Estimates, from a fitted model

compound | ML-estimated enthalpy of formation [eV/atom]
Mg₃Y₂ is -0.14
F6Na3Sb is -2.72
Nb₀.₀₁Ta₀.₉₉S₁.₀₄₃ is -0.98
LaGe₆ is -0.28
SiP3 (R-3m) is -0.17
Re₀.₃W₀.₇O₃ (Pm3̄m) is -1.99
EuI6 is -0.80
ReH4VO4 is -1.27